Estimates for ideal, clean interfaces

Cu3Au(111) (Pm-3m)/Cu(100) (Fm-3m) interface
functional: ML-predicted r2SCAN+rVV10
work of separation per unit area: 3.1 J/m^2